Machine-learning estimates, not calculations

orthorhombic Ti₉Se₂(010)/tetragonal SrO₂(001) by ML-estimated r²SCAN+rVV10 (remark: this method failed a lab check: work of separation) => work of separation 4.83 J/m²
orthorhombic ScSi(010)/monoclinic As₂Te₃(001) by ML-estimated r²SCAN+rVV10 (remark: this method failed a lab check: work of separation) => work of separation 1.71 J/m²
Ibam V6Si5(010) on P63/mmc Ho(0001) by ML-estimated r²SCAN+rVV10 => work of separation 3.5 J/m²
cubic LuPd(111)/rhombohedral NaRhO₂(0001) by ML-estimated r²SCAN+rVV10 (remark: this method failed a lab check: work of separation) => work of separation 0.85 J/m²
WO₂(100) covered by In(101) by ML-estimated r²SCAN+rVV10 (remark: this method has passed no lab check, and failed one on pairs that react) => work of separation 0.95 J/m²
Fm-3m Co2MnSi(111) on P63/mmc ScTe(10-13) by ML-estimated r²SCAN+rVV10 => work of separation 3.18 J/m²
Mo₂C(101) covered by Cr(110) by ML-estimated r²SCAN+rVV10 (remark: this method has passed no lab check, and failed one on pairs that react) => work of separation 4.04 J/m²
tetragonal WB(001)/cubic Nb₃Ge(100) by ML-estimated r²SCAN+rVV10 => work of separation 4.48 J/m²
tetragonal Ni₃P(110)/chalcopyrite CuInTe₂(110) by ML-estimated r²SCAN+rVV10 (remark: this method failed a lab check: work of separation) => work of separation 1.24 J/m²
tetragonal Ta₄N₅(001)/hexagonal Pt₂Ge(101̄0) by ML-estimated r²SCAN+rVV10 => work of separation 2.45 J/m²
F-43m BeTe(111)A on Fm-3m Li3Sb(111) by ML-estimated r²SCAN+rVV10 => work of separation 0.86 J/m²
cubic YZn(110)/orthorhombic MoP₂(010) by ML-estimated r²SCAN+rVV10 => work of separation 2.43 J/m²